Formula  Space group  Theory  Remark  Result
glassy titanium tellurium oxide (Te/(Ti+Te) = 0.18)  -  ML-r²SCAN+rVV10  a learned potential made the glass  cation coordination number (mean) 5.3
Bi2CaF12In2Zn  P-1, #2  ML-hybrid DFT (HSE06)  -  Δn 0.07
Cs2Na6O12OsRu3  P63/m, #176  ML-r²SCAN+rVV10  -  formation energy E_f calculated with spin–orbit coupling (SOC) -1.6 eV atom⁻¹
LiO2Pr  I4122, #98  ML-DFT (r2SCAN)  4f levels left out  predicted SOC-corrected minimum direct gap 4.2 eV
Hf3Rh16Sc3Y2  R3m, #160  ML-DFT (r2SCAN)  -  interband part of Im ε(ω) at a photon energy of 1.25 eV 51
Te12Th7  P-6, #174  ML-DFT (r2SCAN)  -  average sound speed v_avg 2.1 km s⁻¹
BaH2Ni3O10V2  R-3m, #166  ML-r²SCAN+U  -  Young's modulus E 109 GPa
La3P2S  P-3m1, #164  ML-r²SCAN+rVV10  -  average sound speed v_avg 3.4 km s⁻¹